Output of a DFT surrogate for possibly hypothetical materials

ML-HSE06+SOC run on Al0.625Ga0.375As/In0.625Al0.0625Ga0.3125As0.625P0.375 on a (110) MgS0.9375Se0.0625 substrate (remark: this method failed a lab check) finished: CBO (second layer − the first layer) = -0.52 eV
ML-r2SCAN meta-GGA run on Ti3Mg/a-Al2O3 interface, interfacial oxygen 2 nm⁻² (remark: a learned potential made the glass) finished: W_sep (unrelaxed) = 2.97 J m-2
an ML model of a dielectric-dependent hybrid+SOC run on SrGeO3/PbHf0.25Ge0.75O3 on a (001) BaTiO3 substrate (remark: this method failed a lab check) finished: VBO (first layer − the second layer) = -0.69 eV
ML-r2SCAN meta-GGA run on Ac2O3 in C2/m, O and Ac on each other's sites, charge: 0 finished: close anti-site pair energy = 7.69 eV
ML-r2SCAN meta-GGA run on Ti12PdAg3 in P21/m, #11 finished: plasma energy ħω_p = 1.76 eV
ML-r2SCAN meta-GGA run on Pt13Ag2 in P-1, (212) surface finished: surface energy γ = 1.55 J m-2
ML-r2SCAN with hybrid band edges run on amorphous Ti0.6La0.4O1.54N0.17 on GaN (remark: a learned potential made the glass; this method failed a lab check) finished: conduction band offset (insulator relative to the semiconductor) = 1.00 eV
ML-HSE06 hybrid DFT run on LaHBrCl in R3m, #160 finished: predicted energy gap = 5.21 eV
ML-r2SCAN meta-GGA run on Sr7TiCu7Si8 in F-43m, #216 finished: rigidity modulus = 37.8 GPa
ML-r2SCAN and r2SCAN+rVV10 run on Fr5CuO2Se in P4/mmm, #123 finished: low-frequency dielectric constant = 11.3
an ML model of a dielectric-dependent hybrid+SOC run on LaGa0.25In0.75O3/LaAlO3 on a (001) YAlO3 substrate (remark: this method failed a lab check) finished: CBO (second layer − the first layer) = 0.36 eV
ML-r2SCAN with HSE06 band edges run on PdSn on AlSb(110) (remark: this method failed a lab check) finished: E_c − E_F at the interface = 0.96 eV
ML-r2SCAN+U run on MnFe4P5O20 in Pc, #7 finished: electron band mass = 10.0 m_e
ML-r2SCAN+rVV10 run on Sc8AsSeS7 in R-3m finished: rigidity modulus = 59 GPa
ML-r2SCAN+rVV10 with HSE06 band edges run on Cu (001)/BiOCl (001) interface finished: E_c − E_F at the interface = -0.17 eV
ML-r2SCAN meta-GGA run on BeMgSi2P4 in I-4, (101) surface finished: surface energy γ = 1.07 J m-2